Machine-learning estimates, not calculations

- wurtzite ZnO, La on Zn's site next to interstitial Cr: ML-HSE06 (remark: shallow levels aren't counted) transition level above valence band (+3/+2) 0.94 eV
- w-AlN, Ca_Al-P_N complex: ML-HSE06 binding energy (attraction positive) for Ca_Al(+1) + P_N(+3) + h⁺ → Ca_Al–P_N(+5) 3.12 eV
- rock-salt MgO, nearest-neighbor pair of La substituting for Mg and an Al_Mg substitution: ML-estimated HSE06 defect-pair binding energy for Al_Mg(+1) + La_Mg(+1) + e⁻ → Al_Mg–La_Mg(+1) -0.07 eV
- bixbyite In2O3, Hf_In-V_O pair: ML-estimated HSE06 (remark: shallow levels aren't counted) E(+3/+1) − E_VBM 2.38 eV
- silicon, Ag substituting for Si paired with the Cr interstitial at nearest-neighbour distance: surrogate HSE06 (remark: shallow levels aren't counted) transition level above valence band (0/-1) 0.89 eV
- zinc-blende InP, Cd at an In site next to a F interstitial: estimated HSE06 fixed-charge binding energy for Cd_In(-1) + F_i(-1) → Cd_In–F_i(-2) -0.34 eV
- Ge, +2 state of Mo on interstitial sites, diamond-cubic: estimated r2SCAN diffusion barrier 1.04 eV
- zinc-blende ZnS, Sn_Zn bound to a nearest-neighbour Zn vacancy in the -2 charge state: ML-r2SCAN diffusion barrier 1.55 eV
- anatase TiO2, single Sr atom replacing Ti directly beside Al occupying one Ti site: surrogate HSE06 (remark: shallow levels aren't counted) -1/-3 thermodynamic level (from VBM) 1.71 eV
- wurtzite BeO [P63mc], Cu on Be's site next to interstitial Cl: ML-predicted HSE06 binding energy at E_F = the conduction band's bottom -0.23 eV
- diamond, O at a site normally held by C next to Fe occupying one C site: surrogate HSE06 binding energy (positive if they attract) (Fe_C(-1) + O_C(0) → Fe_C–O_C(-1)) 4.45 eV
- zinc-blende AlAs [F-43m], Cu_Al substitutional defect paired with Na at a site normally held by Al at nearest-neighbour distance: surrogate HSE06 pair binding energy (Cu_Al(-1) + Na_Al(0) → Cu_Al–Na_Al(-1)) 0.4 eV